Sr8Ca7PdO16 (space group Cmcm, #63); ML-HSE06; predicted energy band gap 2.88 eV
GaAlSe2 (space group I4/mcm); ML-HSEsol; predicted energy band gap 0.27 eV
Lu2NiO4 (space group P21, #4); ML-HSE06; predicted energy band gap 4.29 eV
Cr5Ga (space group Cmmm, #65); ML-HSE06; predicted energy band gap 0.00 eV
Ba3TaF11 (space group Cmc21, #36); ML-HSE06; predicted energy band gap 7.01 eV
FeAlYSe4 (space group Imma, #74); ML-HSE06; predicted energy band gap 1.34 eV
Al6Sr2HI6Br (space group P3m1, #156); ML-HSE06+D3; predicted energy band gap 1.20 eV
AlV3S6 (space group P-1, #2); ML-HSE06; predicted energy band gap 1.06 eV
NaCuScS3 (space group Cmcm, #63); ML-HSE06; predicted energy band gap 0.00 eV
NaSm(MoO4)2 (space group P-1, #2); ML-HSE06 (remark: 4f levels left out); predicted energy band gap 4.87 eV
Ag2OsF6 (space group P-3m1); ML-HSE06; predicted energy band gap 2.16 eV
LiZnSiAsN4 (space group I-4, #82); ML-DD-r²SCANH with spin-orbit coupling; predicted energy band gap 5.07 eV
NiAsF (space group P21, #4); ML-HSE06; predicted energy band gap 0.06 eV
PbBi4Se (space group P3m1, #156); ML-HSE06; predicted energy band gap 0.00 eV
TlCl3 (space group R-3c); ML-HSE06; predicted energy band gap 2.23 eV
C13H10ClNTe2 (space group P-1, #2); ML-HSE06; predicted energy band gap 2.45 eV
InBeCF (space group P63mc); ML-HSE06; predicted energy band gap 2.03 eV
Pr2Cu2O5 (space group Pbam, #55); ML-HSE06 (remark: 4f levels left out); predicted energy band gap 2.99 eV
Rb2Na4UO6 (space group P-3m1, #164); ML-HSE06; predicted energy band gap 4.03 eV
LiGe2Te3 (space group P-1, #2); ML-HSE06; predicted energy band gap 0.99 eV
Cu3RuF8 (space group C2, #5); ML-HSE06; predicted energy band gap 0.11 eV
C2H7N4NaO2 (space group Pnma, #62); ML-HSE06; predicted energy band gap 6.28 eV
NiIrTeO6 (space group P-31c); ML-HSE06; predicted energy band gap 0.74 eV
C23H14Br2O (space group P-1, #2); ML-HSE06; predicted energy band gap 2.88 eV